A machine-learned model estimated all of the following values to approximate the stated functional; they are not calculations or measurements. Some random noise has been added.

If you need the defect-defect binding energy for SiGe, ordered as zinc blende (the real alloy is random) with the Br_Ge substitutional defect sitting right next to the N_i defect (remark: all defects neutral), ML-predicted HSE06 gives 2.60 eV.
Note that the ML-predicted HSE06 neutral-pair binding energy for an extra S atom between lattice sites immediately neighbouring one Pt atom in an interstitial position in SiGe (F-43m) is 1.1 eV.
The value we adopt for the ML-predicted HSE06 interstitial trapping energy of the B_i defect bound to a single Mg3V defect in germanium (remark: all defects neutral) is 2.02 eV.
Q: What is the ML-predicted HSE06 total complex binding energy (summed formation energies of the neutral constituents minus that of the neutral cluster) for a single In2NV defect in Si? A: 5.8 eV.
The table lists the ML-predicted HSE06 neutral-interstitial binding energy for F at an interstitial site added to the dopant-decorated vacancy SeV in silicon as 2.8 eV.
Based on ML-predicted HSE06, the binding energy (drop in energy from two distant neutral defects to one neutral pair) for the 1NN complex of an interstitial Ag atom with P substituting for Si in SiGe (F-43m) is estimated at about -0.16 eV.
The pair binding strength (energy by which the neutral pair lies below its separate neutral constituents) obtained with ML-predicted HSE06 for S at a site normally held by Si immediately neighbouring interstitial Li in silicon is 0.8 eV.
Within ML-predicted HSE06, the neutral-state binding energy for Sc on the Si sublattice with a vacant lattice site as its nearest neighbour in silicon comes to 3.03 eV.
If you need the binding energy (energy released when two neutral defects form a neutral pair) for the nearest-neighbour configuration of the Cr interstitial and the C_i defect in silicon, ML-predicted HSE06 gives 1.4 eV.
Next is a single Sc atom replacing Si and an interstitial Ta atom on neighbouring sites in SiGe, ordered as zinc blende (the real alloy is random) (remark: all defects neutral), where ML-predicted HSE06 puts the binding energy at 2.25 eV.
Within ML-predicted HSE06, the defect-pair binding energy (all species neutral, positive for attraction) for the 1NN complex of Ga occupying one Si site with the Na_Si substitutional defect in Si comes to about 0.82 eV.
Note that the ML-predicted HSE06 stepwise interstitial binding energy for the complex formed when interstitial W joins a vacancy decorated with three S on adjacent substitutional sites in germanium (remark: all defects neutral) is 2.5 eV.
For the first-neighbour pair formed by substitutional Ba and Ag at an interstitial site in germanium (remark: all defects neutral), ML-predicted HSE06 gives the pairwise binding energy as about 2.66 eV.
ML-predicted HSE06 predicts the incremental binding energy (separate cluster and interstitial minus the combined complex, all neutral) for the dopant-decorated vacancy As4V in germanium with the Pt interstitial attached to be 2.5 eV.
For a system consisting of the first-neighbour pair formed by a single vanadium interstitial and substitutional F on the Ge site in SiGe, ordered as zinc blende (the real alloy is random), the ML-predicted HSE06 binding energy (separated minus paired, all defects neutral) is 2.2 eV.
Density functional theory with ML-predicted HSE06 puts the pair binding energy (neutral charge states, negative if unbound) for SiGe (F-43m) containing a single Zr interstitial and Hf occupying one Ge site as nearest neighbours at 1.36 eV.
System: Si with the B_i defect sitting right next to a single Pt interstitial; functional: ML-predicted HSE06; binding energy (neutral pair relative to its separate neutral parts, positive if bound): 1.7 eV.
